Machine-learning estimates, not calculations

Crystal & Theory & Work of separation [J/m²] \\
\hline
HfH₂(112) (I4/mmm) covered by YPd₃(110) (Pm-3m) & surrogate r2SCAN+rVV10 & 3.1 \\